ML estimates for materials that may not exist.

We ran ML-r2SCAN on WSe [P-6m2] and found that its optical reflectivity R at 550 nm is 39.2 %.
We ran ML-r2SCAN+rVV10 on a hexagonal C(0001)/hexagonal Ba4Ta2O9(0001) stack and found that its dipole potential step across the interface is 1.01 eV.
We ran ML-r2SCAN on Ca2Au4ZnAl3 [P-4m2] and found that its √⟨v_F²⟩ is 6.93 ×10⁵ m/s.
When Zr12Sn3Ga [P4/mmm] is calculated with ML-r2SCAN, the smallest intraband plasma frequency is 3.20 eV.
We ran ML-r2SCAN on Ni5MnAg2 [I4/mmm] and found that its transverse speed of sound is 2.65 km s⁻¹.
When LiH2SGa [Pmma] is calculated with ML-r2SCAN+rVV10, the valence-band density-of-states effective mass is 2.10 m_e.
We ran ML-r2SCAN+U on BaNiTa2O7 [P-1] and found that its transverse speed of sound is 2.81 km s⁻¹.
When Tb5RhS4 [Ama2] is calculated with ML-r2SCAN, the solar absorptance of an opaque sample is 51.3 %.